Sc2HfS5 (space group Cmcm)
functional: ML-r2SCAN
hydrostatic bulk modulus: 65 GPa

Ti3CrS8 (space group #166)
functional: ML-r2SCAN+rVV10
hydrostatic bulk modulus: 30 GPa

Tb5YN4 (space group #8)
functional: ML-r2SCAN
hydrostatic bulk modulus: 106 GPa

HgZnO2 (space group #8)
functional: ML-r2SCAN+rVV10
hydrostatic bulk modulus: 78 GPa

RhSe2 (space group #164)
functional: ML-r2SCAN+rVV10
hydrostatic bulk modulus: 57 GPa

Li15HfPd8Rh6 (space group P-4m2)
functional: ML-r2SCAN
hydrostatic bulk modulus: 89 GPa

SbFeNiF6 (space group P-31c)
functional: ML-r2SCAN+U
hydrostatic bulk modulus: 80 GPa

ScHf3Si4 (space group #6)
functional: ML-r2SCAN
hydrostatic bulk modulus: 140 GPa

K2LiVAs2O9 (space group P212121)
functional: ML-r2SCAN
hydrostatic bulk modulus: 32 GPa

Li3Sr3Ni4N4 (space group #71)
functional: ML-r2SCAN
hydrostatic bulk modulus: 71 GPa

Na3Li3Mn16FeO36 (space group #11)
functional: ML-r2SCAN+U
hydrostatic bulk modulus: 93 GPa

CaTi3Mn4 (space group #123)
functional: ML-r2SCAN
hydrostatic bulk modulus: 55 GPa

S2PtCuP2 (space group #187)
functional: ML-r2SCAN
hydrostatic bulk modulus: 91 GPa

Fe5Ga4 (space group #164)
functional: ML-r2SCAN
hydrostatic bulk modulus: 134 GPa

Sc4Rh3Au (space group #123)
functional: ML-r2SCAN
hydrostatic bulk modulus: 139 GPa

Sr4FeCu3 (space group #38)
functional: ML-r2SCAN
hydrostatic bulk modulus: 29 GPa

La2ScPd4Sn3 (space group #115)
functional: ML-r2SCAN
hydrostatic bulk modulus: 95 GPa

VPSe4 (space group #12)
functional: ML-r2SCAN+rVV10
hydrostatic bulk modulus: 25 GPa

Y5Hf3N8 (space group #166)
functional: ML-r2SCAN
hydrostatic bulk modulus: 210 GPa

SbI (space group #216)
functional: ML-r2SCAN
hydrostatic bulk modulus: 13 GPa

Sc5Fe8Si5 (space group #128)
functional: ML-r2SCAN
hydrostatic bulk modulus: 114 GPa

LaAgSeS (space group #166)
functional: ML-r2SCAN+rVV10
hydrostatic bulk modulus: 60 GPa

Hf4Ge2CN (space group P-3m1)
functional: ML-r2SCAN
hydrostatic bulk modulus: 173 GPa

V3Ag25SeF41 (space group #1)
functional: ML-r2SCAN
hydrostatic bulk modulus: 46 GPa